compound  symmetry  system  theory  remark  acceptor level (0/-1) above Ev [eV]
BaO2 (barium peroxide)  I4/mmm  point defect F_O  ML-r²SCAN with HSE06 band edges  further charges may be stable  1.38
BeHg2GaS4 (beryllium mercury gallium sulfide)  I-4  point defect v_Be  ML-HSE06  further charges may be stable  0.36
CuAlS2 (copper aluminum disulfide)  P-42m  point defect Ni_Al  ML-HSE06  further charges may be stable  0.54
La2WO6 (lanthanum tungsten oxide)  P2_12_12_1  point defect Co_W  ML-r²SCAN with HSE06 band edges  further charges may be stable  1.28